According to ML-r2SCAN+rVV10, P63/mmc MnBi(10-10) on R-3 MgTiO3(10-14) (remark: this method failed a lab check) has a work of separation of 0.51 J/m².

According to ML-r2SCAN+rVV10, I4/mmm Ba2SnO4(001) on Fm-3m Cu(110), fit 2 (remark: this method failed a lab check) has a work of separation of 1.11 J/m².

At the ML-r2SCAN+rVV10 level, body-centered tetragonal In(001) on a cubic SrCl2(110) substrate (remark: this method failed a lab check) shows a work of separation of 0.30 J/m².

At the ML-r2SCAN+rVV10 level, spinel ZnRh2O4(110) on a cubic CdSe(110) substrate (remark: this method failed a lab check) shows a work of separation of 1.64 J/m².